a-Pr₀.₈P₀.₂O₁.₇ on a SiGe substrate by ML-r2SCAN with hybrid band edges (remark: a learned potential made the glass; this method failed a lab check; 4f levels left out) → conduction band offset (CBO, barrier for electrons) 2.64 eV
a-Ti₀.₇Hf₀.₃O₂ on a Ga₂AsP substrate by ML-r2SCAN with hybrid band edges (remark: a learned potential made the glass; this method failed a lab check) → conduction band offset (CBO, barrier for electrons) 0.42 eV